All values below are estimates from a machine-learned model of what the named method would give, not calculations or measurements. Some random noise has been added.

The interface segregation energy that ML-r2SCAN assigns to one Sc atom in an interstitial position at the interface of W₅Si₃ (W5Si3 type) on Si (111) (remark: an idealized interface) is -2.28 eV.
We consider the CuAu (101)/C54-type TiSi₂ (111) interface with O impurities at 8.9e14 cm⁻² (remark: not checked against measurements), for which the ML-r2SCAN relaxed film-substrate work of separation is about 0.59 J/m2.
The ML-r2SCAN number for the relaxed separation work of C-terminated WC (0001) covered first with 1.2e15 atoms/cm² of S and then with Ag (111) (remark: not checked against measurements) is 0.19 J/m2.
For the association energy for neutral defects (positive = bound) of interstitial Ag next to interstitial Sc in beta-Si3N4 (P63/m), ML-HSE06 yields 0.4 eV.
The ML-HSE06 binding energy E_b (energy released on pairing) for neutral defects for a gold interstitial defect adjacent to a phosphorus atom occupying an oxygen lattice site (Au_i–P_O) in α-quartz germanium oxide (P3121) is 1.6 eV.
The ML-HSE06 value of the binding energy (positive if they attract) (between neutral defects) for B on Ge's site next to Hf on Si's site in zinc-blende SiGe (F-43m, an ordered alloy) is 1.2 eV.
In this work, the pair stabilization energy (energy saved by combining two neutral defects into a neutral complex) for an adsorbed Ti atom and an adsorbed Ru atom on neighbouring sites in ML WS₂ at the ML-HSE06 level is 2.7 eV.
Turning to Ag (001) bonded to TiC (001) with 1.1e15 atoms/cm² of Cr in between (remark: not checked against measurements), the ML-r2SCAN relaxed work of separation amounts to 2.1 J/m2.
[ML-r2SCAN] The bulk-to-interface segregation energy for a single Ta interstitial where HfH₂ meets Si (111) (remark: an idealized interface) is about -3.2 eV.
System: Fe on Si's site next to interstitial Zn in α-quartz SiO2 (P3221); functional: ML-HSE06; binding energy (positive if they attract) (between neutral defects): about 6.3 eV.
Modelling Bi on Ge's site next to Ru on Si's site in zinc-blende SiGe (F-43m, an ordered alloy) with ML-HSE06, one finds that the pairing energy (isolated defects minus complex) for neutral defects is about 1.73 eV.
Method: ML-r2SCAN; property: work of separation after relaxation; structure: the Ca (111)-on-C-terminated WC (0001) interface carrying an amount of B equivalent to 0.86 ML (remark: not checked against measurements); value: 3.2 J/m2.
If ML-r2SCAN is used for Ru (0001) in contact with Zr-terminated CaZrO₃ (010) across an interface containing 2/3 ML of C (remark: not checked against measurements), the resulting relaxed film-substrate work of separation is 1.0 J/m2.
For reference, the ML-HSE06 interstitial trapping energy for Cu at an interstitial site bound to the dopant-decorated vacancy Te4V in diamond-cubic germanium (remark: all defects neutral) is 1.35 eV.
